Surrogate-model predictions.

ML-r²SCAN predicts that Nd(HGeO2)3 (R3m) has a total infrared intensity of 9407 km/mol.